Task: estimate the ML-r²SCAN result for a neutral Ga vacancy in Ga2Se5 (space group P21212).
Answer: change of the net moment by a vacancy 0.953 μB